Machine-learning estimates, not calculations

[ML-predicted r2SCAN+rVV10] Fm-3m HfB12(111) on Pm-3m HfRu(111): work of separation W_sep = 5.49 J m⁻²